Learned estimates of DFT results for known or invented materials:

We ran ML-r²SCAN on La4Ga3Al (Pmm2) and found that its rigidity modulus is 25.6 GPa. We ran ML-HSE06+SOC on the Ge0.90625Si0.09375/Ga0.1875Al0.8125As heterojunction, pseudomorphic on Si0.25Ge0.75(110) (remark: this method failed a lab check) and found that its conduction band offset of Al0.8125Ga0.1875As with respect to Si0.09375Ge0.90625 is 0.03 eV. When a missing Te atom (V(Te)) in TlTe (thallium telluride) (C2/m, #12) is calculated with ML-HSE06 (remark: further charges may be stable), the trap level E_t − E_v (0/-1) is 0.45 eV. When YAu3Sb2 (yttrium gold antimonide) (P-1, #2) is calculated with ML-r²SCAN, the predicted VBM–CBM gap is 0.00 eV. When Sr2PCl (R-3m) (at 300 K) is calculated with ML-r2SCAN+rVV10, the isotopically pure lattice thermal conductivity is 2.68 W/m·K. We ran ML-r²SCAN on ScTiInCoRh (P3m1, #156) and found that its bulk resistivity at room temperature is 82 μΩ-cm. When amorphous In2O3–Al2O3–MgO (48.7 mol% In2O3, 22.2 mol% Al2O3, 29.1 mol% MgO) is calculated with ML-r²SCAN (remark: a learned potential made the glass), the static dielectric constant is 13.2. We ran ML-r2SCAN+rVV10 with HSE06 band edges on monolayer ZrNCl on NbC(100) (remark: this method failed a lab check) and found that its electron injection barrier is 0.06 eV. When tetragonal YSi2(001)/loellingite FeAs2(101) is calculated with ML-r2SCAN+rVV10 with HSE06 band edges (remark: this method failed a lab check), the electron injection barrier is 0.66 eV. We ran ML-r2SCAN on a learned potential's paths on Si migration by the interstitial mechanism in Si3Ni3Ir2Pd (P4mm) (path: the easiest) and found that its migration energy barrier is 1.23 eV. When Be18IrW17N36 (beryllium iridium tungsten nitride) (P1, #1) is calculated with ML-r²SCAN, the heat of formation is -0.83 eV atom⁻¹. We ran ML-r²SCAN on LiMg4Cu3Rh2F21 (Cc, #9) and found that its bulk modulus K is 75 GPa.